However they are worded, all statements below give machine-learned estimates of the named method's results, not calculations or measurements. Some random noise has been added.

For the pair stabilization energy (energy saved by combining two neutral defects into a neutral complex) for substitutional Ag on the Al site with C occupying one As site as its nearest neighbour in AlAs, the estimated HSE06 value is 0.2 eV.
Going by estimated HSE06, the pair binding strength (energy by which the neutral pair lies below its separate neutral constituents) for a single Te atom replacing O immediately neighbouring a single S interstitial in monoclinic HfO2 should be about 2.1 eV.
The predicted neutral-state binding energy for Cu at a site normally held by Be and a single Te atom replacing O side by side in BeO, using estimated HSE06, is about 2.44 eV.
Note on the nearest-neighbour configuration of one Mo atom adsorbed on the sheet and an extra Cr atom on the monolayer in monolayer MoSe2: pairing energy (isolated neutral defects minus neutral pair, positive if bound) with estimated HSE06 is 2.1 eV.
Estimated pairwise binding energy for zinc-blende GaAs with a single Ni interstitial sitting right next to an interstitial Hf atom (remark: all defects neutral) (estimated HSE06): 1.0 eV.
Note that the estimated HSE06 neutral-pair binding energy for CaF2 with substitutional O on the F site sitting right next to the H_F substitutional defect is 2.73 eV.
Note on Bi at a site normally held by O directly beside substitutional Bi on the O site in polar orthorhombic HfO2 (remark: all defects neutral): defect-pair binding energy with estimated HSE06 is 1.18 eV.
Estimated HSE06 predicts the pair binding strength (energy by which the neutral pair lies below its separate neutral constituents) for the nearest-neighbour pair of an interstitial Li atom and one Al atom in place of a host Sn atom in SnO2 (P42/mnm) to be 2.9 eV.
The pair stabilization energy (energy saved by combining two neutral defects into a neutral complex) for the Na interstitial and one Si atom in place of a host Mo atom on neighbouring sites in MoS2 (P63/mmc), according to estimated HSE06, is about 1.2 eV.
In the estimated HSE06 description of the 1NN complex of La at a site normally held by Hf with W occupying one Zr site in Hf0.5Zr0.5O2 in hafnia's polar orthorhombic form, with Hf and Zr in alternate (001) planes, the association energy (energy released on pairing, with all species neutral) is 1.8 eV.
In the estimated HSE06 description of S at a site normally held by O directly beside a single vanadium interstitial in orthorhombic Si2N2O (remark: all defects neutral), the binding energy is 0.3 eV.
For Al substituting for Hf and S at an interstitial site in adjacent positions in the Hf0.5Zr0.5O2 in hafnia's polar orthorhombic form, with Hf and Zr in alternate (001) planes lattice, estimated HSE06 gives the association energy (energy released on pairing, with all species neutral) as 2.6 eV.
The estimated HSE06 result for the neutral-pair binding energy (positive when the pair is more stable than its separate neutral parts) of a defect pair in monolayer MoSe2 with F at a site normally held by Se next to S at a site normally held by Se is about 0.4 eV.
With exchange and correlation described by estimated HSE06, the defect-pair binding energy (all species neutral, positive for attraction) for the nearest-neighbour configuration of an extra Cl atom on the monolayer and a vacancy on the Se sublattice in monolayer WSe2 is 3.05 eV.
The estimated HSE06 number for the defect binding energy (pair and separate parts all uncharged, positive means bound) of Ca substituting for Zn and the Pd_Zn substitutional defect on neighbouring sites in zinc-blende ZnTe is about 0.85 eV.
